Predictions of a model fitted to DFT for real and hypothetical materials (not first-principles results)

Task: estimate the ML-r2SCAN meta-GGA result for RbSrAu3 (Cmcm).
Answer: plasma energy ħω_p 3.19 eV

Task: estimate the ML-r2SCAN meta-GGA result for Zr3Fe4 (I4/mmm).
Answer: plasma energy ħω_p 3.36 eV